Read every value below as a machine-learned estimate of what the stated method would give, not as a calculation or measurement. Some random noise has been added.

The surrogate r2SCAN data give the dopant segregation energy (positive if the dopant prefers the semiconductor interior to every interface site) for an interface between TiCu₂Al and Si (110) containing an interstitial Pd atom (remark: an idealized interface) as -1.97 eV.
For Ti at an interstitial site at the junction of TiB and Si (100) (remark: an idealized interface), we find the surrogate r2SCAN interfacial segregation energy (energy at the preferred interface site, taking the semiconductor interior as zero) to be -2.2 eV.
The surrogate r2SCAN interface segregation energy for an interface between Ta₂Si and SiGe (100) containing an interstitial Mo atom (remark: an idealized interface) is about -2.60 eV.
Note on an interstitial Sc atom at the Hf₀.₆Mg₀.₄O₁.₆/Si (100) interface (remark: an idealized interface; a learned potential made the glass): segregation energy (dopant energy at the best interface site minus that inside the semiconductor) with surrogate r2SCAN is about -4.5 eV.
In this work, the interface segregation energy for interstitial Pd at the Pt₂Ga₃ (relaxed from COD 7221119)/Si (111) interface (remark: an idealized interface) at the surrogate r2SCAN level is about -1.40 eV.
The dopant segregation energy (best interface site relative to the semiconductor interior, negative if the interface is preferred) for the Zr_i defect at the boundary between Ge (111) and a film of PtSi (remark: an idealized interface), according to surrogate r2SCAN, is about -2.84 eV.
Q: What is the surrogate r2SCAN dopant segregation energy (best interface site relative to the semiconductor interior, negative if the interface is preferred) for a substitutional Bi atom at the boundary between SiGe (110) and a film of HfN (remark: an idealized interface)? A: -1.87 eV.
The short answer is that the surrogate r2SCAN interfacial segregation energy (energy at the preferred interface site, taking the semiconductor interior as zero) for one H atom in an interstitial position located at the Si (110)/Cu boundary (remark: an idealized interface) is -1.0 eV.
With surrogate r2SCAN, the segregation energy (final minus initial energy as the dopant leaves the semiconductor interior for the best interface site) for an extra Ru atom between lattice sites at an interface site in the Ga₀.₉Al₀.₁O₁.₅/Si (100) stack (remark: an idealized interface; a learned potential made the glass) is about -0.6 eV.
